These calculated values have been blurred a little, so none is exact

approximate r2SCAN run on Rh (space group Fm-3m), interstitial B atom, fcc finished: migration barrier (in all three dimensions) = 2.49 eV
approximate r2SCAN run on Al2O3, interstitial Mg, q = +2, θ-phase finished: diffusion barrier (along [0 1 0]) = 0.52 eV
approximate HSE06 run on GaAs (space group F-43m), 0 state of interstitially diffusing Zn, zinc-blende finished: diffusion barrier (in all three dimensions) = 1.54 eV
approximate HSE06 run on TiO2, diffusing B interstitials with charge +3, anatase finished: kinetic barrier to long-range diffusion (in all three dimensions) = 1.33 eV
approximate r2SCAN run on NiSi (space group Pnma), Co migration by the vacancy mechanism, orthorhombic, on Ni's site, paired with a vacancy of Ni finished: long-range migration barrier (along [0 1 0]) = 2.94 eV
approximate HSE06 run on germanium, substitutional Te on the Ge sublattice diffusing with a Ge vacancy with charge -2 finished: long-range migration barrier (in all three dimensions) = 1.4 eV
approximate r2SCAN run on ZrSiO4, +2 state of diffusing Zn interstitials, zircon-type finished: long-range migration barrier (along [0 0 1]) = 0.12 eV
approximate r2SCAN run on polar orthorhombic HfO2, N interstitial carrying total charge -3 (remark: r2SCAN's barrier changed by -0.35 eV from the smaller supercell to the larger, so it may not be converged in the cell's size) finished: migration barrier (along [0 0 1]) = 1.37 eV
approximate r2SCAN run on zinc-blende GaSb, interstitially diffusing Pd in the 0 charge state finished: energy barrier for diffusion (excluding formation) (in all three dimensions) = 0.42 eV
approximate r2SCAN run on ZnTe, 0 state of the interstitial Pd atom, zinc-blende finished: long-range migration barrier (in all three dimensions) = 0.56 eV
approximate HSE06 run on BeO, Na_Be + V_Be complex in the -3 charge state, wurtzite (remark: The guest and the vacancy have formal charges of one sign, so they may repel, and be kept together only by the definition) finished: diffusion barrier (within the (0 0 1) plane) = 1.94 eV
approximate r2SCAN run on SrTiO3 (space group I4/mcm), interstitial nitrogen diffusion, tetragonal, charge +3 finished: rate-limiting migration barrier (within the (0 0 1) plane) = 0.45 eV